ML-r2SCAN gives Sc2Al4IrRh6O3 (space group F-43m) a cv at 298 K of 0.33 J/(g K).

ML-r2SCAN predicts that Na2Y3Sb6Pd3 (space group Pm) has a cv at 298 K of 0.25 J/(g K).

ML-r2SCAN predicts that Sr3Gd3Sb15P14 (space group P2_1/m) has a cv at 298 K of 0.27 J/(g K).

ML-r2SCAN gives Y2Pd2Au (space group Immm) a cv at 298 K of 0.21 J/(g K).